Estimates, from a fitted model

ML-estimated highest phonon frequency [cm^-1]:
Cs$_3$Pb$_2$I$_7$Cl$_2$ is 180
Mn$_2$Cu(ClO)$_2$ is 580
calcium ruthenium germanide CaRu$_2$Ge$_6$ is 300
K$_2$Pb(NH$_2$)$_6$ is 3200
In$_2$SiGe$_2$Te$_5$ is 410
monoclinic gadolinium antimonide GdSb$_2$ (space group C2/m) is 170
PrBi3B4O12 is 1300
Cs2NaGe2P3O12 is 1200
Er$_2$C(NF)$_2$ is 1700
Dy2MnNiO6 is 650
barium gallium oxide BaGa$_2$O$_4$ is 810
NdCaO3 is 620
rubidium silicide Rb$_4$Si$_{23}$ is 500
Na$_2$B$_2$Pd is 1000
K12Li6Ce2Hg3Sb10 is 330
Nd5Sb3Pb2O19 is 710
Ni2C is 740
Yb$_4$VCrFeO$_{13}$ is 850
NWF9 is 1400
TaNi intermetallic is 260
holmium zirconium zinc oxide Ho$_4$Zr$_4$ZnO$_{15}$ is 780
aluminum palladium selenide Al$_4$Pd$_4$Se$_3$ is 360
potassium iron oxide K$_3$FeO$_8$ is 910
barium manganese sulfide Ba$_2$MnS$_4$ is 430